According to ML-r²SCAN shifted to the HSE06 gap, Li3Sr2PaSe6 [#166] has a zero-frequency electronic birefringence Δn(0) of 0.035.
At the ML-r2SCAN level, Ag(LaF4)F [C2/c] shows a C44 of 15.0 GPa.
At the ML-r2SCAN level, Pt3NbRu2 [#20] shows a mean atomic volume of 14.9 Å³ per atom.
According to ML-r2SCAN, Ti2PtSi3 [#38] has an ε2^inter(0.5 eV) of 54.